Output of a DFT surrogate (not calculations):

Calculations on ZnNi7O4 (I4/m) with ML-r²SCAN yield a plasma frequency of 1.9 eV.

With ML-r²SCAN, we obtain for Al6NiW5 (Cmmm) a plasma frequency of 4.0 eV.